Estimates, from a fitted model

For each compound: ML-estimated κ_L [W/(m K)]; ML-estimated shear modulus [GPa]; ML-estimated linear expansion coefficient [×10⁻⁶ K⁻¹]; ML-estimated highest phonon frequency [meV]
AuCeGa₃ | 3.25 41.8 14.7 28.3
Ca3As4Cd2 | 1.31 32.8 15.8 28.7
Fe₅B₁.₆P₁.₄ | 9.8 107 10.6 85.1
WTi0.0376V0.9024 | 34.0 78 6.8 38.4
INd₂Te | 2.74 19.9 17.0 19.1
BaGe₂Sb₂ | 2.04 24.5 13.1 25.2
ZrRuBi | 4.34 51 9.2 27.9
InKSc | 2.07 14.6 23.5 27.4
Pr₀.₉Fe₃.₉₂Os₀.₀₈Sb₁₂ | 1.26 57 13.1 31.7
Eu₀.₉₆Pr₀.₀₄Pd₂Sn₄ | 1.37 31.1 14.4 25.0
Cu0.01Bi2S2.97Te0.03 | 0.88 19.2 15.7 36.7
Se₀.₈₁CoSi₀.₂₅Sb₀.₇₅ | 4.34 65 10.7 48.9
CaCo₀.₄₆Ni₁.₃₈As₂ | 3.68 40.0 17.0 33.1
Sc₂Se₃ | 2.87 33.8 12.2 35.2
LaOP | 4.47 43.7 11.2 65.1
Ta5As4I4 | 4.40 24.4 14.3 37.2
AuOI | 1.55 12.7 19.1 69.3
CeIrPb₄ | 1.60 26.9 16.5 20.3
MnCu2Te2 | 1.26 21.3 12.3 25.6
SbTeTi (space group Immm, orthorhombic) | 3.97 55 13.0 32.4
Ti₀.₀₈₆Nb₀.₇₇₄CoSb | 3.66 72 9.5 37.0
LuP₂Pt₂ | 4.49 54 11.7 57.6
Pr0.9Co4P9.6Si2.4 | 7.4 99 9.0 61.9
ZrCo0.87Ir0.13Sb | 9.8 81 8.3 31.7